Neural-network predictions for real and hypothetical materials (not simulated directly):

Calculations on rhombohedral GeTe(112̄0) grown on trigonal MgBr₂(0001), lattice match 2 with ML-r²SCAN+rVV10 with HSE06 band edges yield a hole barrier from GeTe into MgBr₂ of 3.27 eV. Calculations on YSn3 on Ge(001) with ML-DFT-r2SCAN yield an interface energy of 0.24 J m⁻². Calculations on AgF₆KTi (Pm) (at a temperature of 300 K) with ML-DFT-r2SCAN yield an isotopically pure κph of 0.63 W m-1 K-1. Calculations on Pnnm Pd2B(110) on Fm-3m LiH(100) with ML-r²SCAN+rVV10 with HSE06 band edges (remark: this method failed a lab check) yield a barrier height ΦBn of 1.70 eV. With an ML model of a learned potential, we obtain for Ge₁₃Si₈Se₆₀S₁₉ glass a density (d) of 3.35 g/cm³. Calculations on a MAX-phase Zr₂InN(0001) contact to tetragonal Cu₂HgSiTe₄(001) with ML-r²SCAN+rVV10 with HSE06 band edges (remark: this method failed a lab check) yield a barrier height ΦBn of 0.47 eV. Calculations on LaRu₃Ta₂ (P3̄m1) with ML-DFT-r2SCAN yield an enthalpy of formation of -0.27 eV per atom. With ML-DFT-r2SCAN, we obtain for NaRbTcF6 (C2/m) a hole effective mass of 35 m_e. With ML-r²SCAN+rVV10, we obtain for B₄Ge₃Ir₁₉La₁₀ (P3̄m1) an estimated band gap of 0.00 eV. Calculations on 75Ta₂O₅·17.3K₂O·7.7SiO₂ glass with ML-r²SCAN+rVV10 (remark: a learned potential made the glass) yield a Young modulus of 72 GPa. With ML-HSE06 + SOC, we obtain for the GaAs₁₋ₓSbₓ (x = 0.6875)/AlₓGa₁₋ₓSb (x = 0.6875) heterojunction, pseudomorphic on InP(001) (remark: this method failed a lab check) a hole barrier from GaAs₀.₃₁₂₅Sb₀.₆₈₇₅ into Al₀.₆₈₇₅Ga₀.₃₁₂₅Sb of 0.03 eV. Calculations on cubic Si(111) grown on orthorhombic LiC(112) with ML-r²SCAN+rVV10 with HSE06 band edges yield a hole barrier from Si into LiC of 3.25 eV. Calculations on cubic perovskite F₃PdRb with ML-DFT-r2SCAN yield an enthalpy of formation of -2.17 eV per atom. Calculations on CaCO3 (P321) (at 300 K) with ML-DFT-r2SCAN yield an isotopically pure κph of 1.59 W m-1 K-1. Calculations on the InAs(110)–Ti₂N interface with ML-DFT-r2SCAN yield an interface energy of 0.87 J m⁻². Calculations on Sr3Al2P4 (C2/c) with ML-r²SCAN+rVV10 yield a G-modulus of 34.3 GPa. Calculations on 86HfO₂·14SiO₂ glass with ML-r²SCAN with HSE06's shift (remark: a learned potential made the glass; this method failed a lab check) yield an estimated Tauc bandgap Eg of 5.60 eV. Calculations on AlAsNi₂Y₄ (P2/m) with ML-r²SCAN+rVV10 yield an estimated band gap of 0.00 eV. With ML-r²SCAN+rVV10, we obtain for amorphous In43Ge25Sn19W13 oxide (remark: a learned potential made the glass) a Young modulus of 90 GPa. Calculations on a-ZrO₂ with a largely disordered Zr₃Pt overlayer, interfacial oxygen 4.5 nm⁻² with ML-DFT-r2SCAN (remark: a learned potential made the glass; this method failed a lab check) yield an effective metal work function of 3.57 eV. With ML-DFT-r2SCAN, we obtain for amorphous Se40La32Sc28 oxynitride with 23% N (remark: a learned potential made the glass) a formation energy per atom of -2.45 eV per atom. Calculations on AgAlNi₈Y₂ (Cmmm) with ML-DFT-r2SCAN yield a plasma frequency of 3.34 eV. With ML-HSE06 + SOC, we obtain for the InₓAl₁₋ₓP (x = 0.875)/In₀.₀₆₂₅Al₀.₅Ga₀.₄₃₇₅As₀.₃₇₅Sb₀.₆₂₅ heterojunction, pseudomorphic on InAs(001) (remark: this method failed a lab check) an electron barrier from In₀.₈₇₅Al₀.₁₂₅P into In₀.₀₆₂₅Al₀.₅Ga₀.₄₃₇₅As₀.₃₇₅Sb₀.₆₂₅ of 0.46 eV. With ML-DFT-HSE06, we obtain for the BiS₃Sc (001) surface (Fddd) (from the bulk band edges) an ionization potential (IP) of 5.77 eV. Calculations on a neutral selenium monovacancy (VSe) in Bi₂Se₅Si (P2₁/c) (selenium-rich environment) with ML-r²SCAN+rVV10 yield a defect formation enthalpy ΔHf of 1.52 eV. Calculations on I-42d MgGeAs2(100) on P3121 GeO2(10-11) with ML-r²SCAN+rVV10 with HSE06 band edges yield a hole barrier from MgGeAs₂ into GeO₂ of 3.98 eV. Calculations on Hf3Mg5Ge3O17 (P21/c) with ML-DFT-r2SCAN yield a me* of 0.46 m_e. Calculations on a-HfO₂ with a crystalline IrW overlayer with ML-DFT-r2SCAN (remark: a learned potential made the glass) yield an unrelaxed W_sep of 2.91 J m⁻². With ML-r²SCAN+rVV10 with HSE06 band edges, we obtain for α-SrTa₂O₆(001) grown on orthorhombic LaGaO₃(001) a hole barrier from SrTa₂O₆ into LaGaO₃ of -0.40 eV. Calculations on cubic Na₂Se(110) grown on trigonal SrMg₂Bi₂(0001) with ML-r²SCAN+rVV10 with HSE06 band edges yield a hole barrier from Na₂Se into SrMg₂Bi₂ of -2.61 eV. With ML-DFT-r2SCAN, we obtain for MnRu3 on amorphous HfO2 (remark: a learned potential made the glass) an unrelaxed W_sep of 2.09 J m⁻². Calculations on the (210) surface of Y6ScIn3 (P21/m) with ML-r²SCAN+rVV10 yield a work function φ of 3.53 eV.